formula	symmetry	system	theory	remark	result
Na4Sr3Ca2Ti12O31	C2/m, #12	(131) facet	ML-r2SCAN meta-GGA	-	IP 6.2 eV
amorphous As–Te–S (29 at.% As, 7 at.% Te and 64 at.% S)	-	-	ML-r2SCAN meta-GGA	a learned potential made the glass	zero-frequency dielectric constant 9